Surrogate-model predictions

| Formula | Method | Remark | Work of separation [J/m^2] |
|---|---|---|---|
| NbPd3 (112) (I4/mmm)/Ni3Si (111) (Pm-3m) interface | ML-predicted r²SCAN+rVV10 | - | 4 |
| Nb (110) (Im-3m)/Ti2C (100) (Fd-3m) interface | ML-predicted r²SCAN+rVV10 | - | 3.6 |
| CuBSe2 (103) (I-42d)/RbAlF4 (100) (P4/mbm) interface | ML-predicted r²SCAN+rVV10 | - | 0.4 |
| SbI3 (0001) (R-3)/Li3As (10-10) (P63/mmc) interface | ML-predicted r²SCAN+rVV10 | - | 0.4 |
| Re (10-11) (P63/mmc)/CaCO3 (10-14) (R-3c) interface | ML-predicted r²SCAN+rVV10 | this method failed a lab check: work of separation | 1 |
| Nb3Si2 (110) (P4/mbm)/CuInS2 (110) (I-42d) interface | ML-predicted r²SCAN+rVV10 | this method failed a lab check: work of separation | 2.7 |
| MnSb (10-10) (P63/mmc)/MoC (11-20) (P-6m2) interface | ML-predicted r²SCAN+rVV10 | - | 2.4 |
| Ti3SiC2 (0001) (P63/mmc)/BiS2 (110) (C2/m) interface | ML-predicted r²SCAN+rVV10 | this method failed a lab check: work of separation | 4.3 |
| ZnWO4 (110) (P2/c)/Ba2ZnN2 (110) (I4/mmm) interface | ML-predicted r²SCAN+rVV10 | - | 1.7 |
| P63/mmc PdTe(0001) on Fm-3m TiN(100) | ML-predicted r²SCAN+rVV10 | - | 1.6 |
| ZrN (100) (Fm-3m)/CdSnAs2 (100) (I-42d) interface | ML-predicted r²SCAN+rVV10 | this method failed a lab check: work of separation | 1.1 |
| P63/mmc Tb(0001) on R-3m La2GeI2(0001) | ML-predicted r²SCAN+rVV10 | this method failed a lab check: work of separation | 0.7 |
| TaO2 (110) (P42/mnm)/Pd (100) (Fm-3m) interface | ML-predicted r²SCAN+rVV10 | - | 2.1 |
| InP (111)B (F-43m)/BaF2 (111) (Fm-3m) interface | ML-predicted r²SCAN+rVV10 | - | 0.4 |
| P63/mmc Co(0001) on Pmn21 Ag3PS4(010) | ML-predicted r²SCAN+rVV10 | this method failed a lab check: work of separation | 1.7 |
| Mo (100) (Im-3m)/InP (110) (F-43m) interface | ML-predicted r²SCAN+rVV10 | this method failed a lab check: work of separation | 3.3 |
| RbErO2 (0001) (R-3m)/MgAl2O4 (111) (Fd-3m) interface | ML-predicted r²SCAN+rVV10 | - | 1 |
| NbSi2 (10-10) (P6222)/Mo (110) (Im-3m) interface | ML-predicted r²SCAN+rVV10 | - | 4.2 |
| Pm-3m TaIr3(100) on Pm-3m ScAl3(100) | ML-predicted r²SCAN+rVV10 | - | 6.6 |
| RhSi (110) (P213)/Cr (110) (Im-3m) interface | ML-predicted r²SCAN+rVV10 | - | 3.7 |
| Os (0001) (P63/mmc)/Nb3Te (100) (Pm-3n) interface | ML-predicted r²SCAN+rVV10 | - | 4.4 |
| LiPd (0001) (P-6m2)/NiSi (001) (Pnma) interface | ML-predicted r²SCAN+rVV10 | - | 3.3 |
| TaO2 (110) (P42/mnm)/MgO (100) (Fm-3m) interface | ML-predicted r²SCAN+rVV10 | this method failed a lab check: work of separation | 0.6 |
| RbAlF4 (001) (P4/mbm)/GaN (100) (F-43m) interface | ML-predicted r²SCAN+rVV10 | - | 0.4 |